# Values estimated by a neural network for real and hypothetical materials (not calculations)

HgI₂(001)/ZnSe(100) junction by ML-r²SCAN+rVV10 with HSE06 band edges => valence band offset of HgI₂ with respect to ZnSe -1.14 eV